Properties predicted by machine learning (not simulated directly).

When orthorhombic ordered SiSb0.5As0.5 (Cmc2_1) is calculated with ML-r²SCAN+rVV10, the predicted gap slope with log volume is 4.79 eV.
When C6H16ClN (P31c) is calculated with ML-r²SCAN+rVV10, the electron mass (in the ab plane) is 0.86 m_e.
We ran ML-r2SCAN meta-GGA on Cu6AuH2 (Immm) and found that its daylight through a 10 nm film is 35.3 %.
When YNiSi3 (P-6m2) is calculated with ML-r2SCAN meta-GGA, the unscreened plasma energy of free electrons is 4.53 eV.